Estimates from a network trained on simulations for real and hypothetical materials (not first-principles results)

Q: What does ML-r2SCAN give for Cr3PdSi3 (space group C2/m)?
A: The r2SCAN plasma frequency is 1.7 eV.